Machine-learning estimates, not calculations

Task: estimate the ML-estimated HSE06 result for a nearest-neighbor pair of a Sr_Hf substitution and K on the Hf site in monoclinic HfO2.
Answer: binding energy of the pair in charge state -1 1.76 eV

Q: What does ML-estimated HSE06 give for Fe on Ga's site next to Hf on Ga's site in wurtzite GaN?
A: The reaction energy gain for Fe_Ga(0) + Hf_Ga(+1) → Fe_Ga–Hf_Ga(+1) is 0.09 eV.